A fitted model's guesses for known or invented materials (not calculations).

Calculations on neutral V<sub>P</sub> in hexagonal Co1 P1 Sc1 (P-62m) (P-rich) with ML-DFT-r2SCAN yield an E<sub>form</sub> of 3.66 eV.
With ML-DFT-r2SCAN, we obtain for a neutral N vacancy in WMo2N6 (R-3m) (N-rich) an E<sub>form</sub> of 0.89 eV.
Calculations on neutral V<sub>Rh</sub> in orthorhombic Pt3 Rh1 W2 (Pmm2) (Rh-rich) with ML-DFT-r2SCAN yield an E<sub>form</sub> of 2.49 eV.
Calculations on neutral V<sub>S</sub> in rhombohedral Bi1 Rb3 S3 (R3m) (S-rich) with ML-DFT-r2SCAN yield an E<sub>form</sub> of 2.40 eV.